A fitted model's guesses for possibly hypothetical materials.

formula  space group  system  theory  IP [eV]
La2Zr2O7  C2/m  (11-2) surface, from the bulk band edges  ML-r²SCAN+U  6.36
Ba2La(SiO3)3F  P21/m  (013) surface, from the bulk band edges  ML-r2SCAN meta-GGA  6.47
MgHfF6  Fm-3m  (100) surface, from the bulk band edges  ML-r²SCAN+U  10.88
K2SeO3  P-3, #147  (11-20) face, from the bulk band edges  ML-r²SCAN+rVV10  5.48